Estimated by a model fitted to DFT

| Formula | Space group | System | Functional | Remark | Result |
|---|---|---|---|---|---|
| h-BN | - | O on N's site next to interstitial Ni | ML-predicted HSE06 | - | binding energy (positive if they attract) (O_N(0) + Ni_i(-1) → O_N–Ni_i(-1)) 3.03 eV |
| baddeleyite-type HfO2 | - | single Hf atom replacing O in the first coordination shell of a single Si atom replacing Hf | ML-HSE06 | shallow levels aren't counted | +2/0 thermodynamic level below the CBM 1.83 eV |
| α-Al2O3 | R-3c | substitutional Hf on the Al sublattice next to a Cu interstitial | ML-predicted HSE06 | shallow levels aren't counted | transition level for +1/0 relative to the VBM 6.1 eV |
| rutile GeO2 | - | Al substituting for Ge next to a C_O substitution | ML-predicted HSE06 | - | binding energy for Al_Ge(-1) + C_O(+2) → Al_Ge–C_O(+1) 0.97 eV |
| SiC | - | interstitial In atom carrying total charge +1, 3C | ML-predicted HSE06 | - | migration enthalpy 2.11 eV |
| diamond cubic Si | Fd-3m | Y atom occupying a Si site next to interstitial O | estimated HSE06 | shallow levels aren't counted | location of ε(0/-1) above the valence band edge 0.77 eV |
| C | Fd-3m | B_C-Be_i complex | ML-predicted HSE06 | - | binding energy of the neutral pair 4.84 eV |
| zinc-blende GaAs | F-43m | complex of a Ga_As substitution and a Na interstitial | ML-HSE06 | shallow levels aren't counted | depth of the +1/0 level below the CBM 1.18 eV |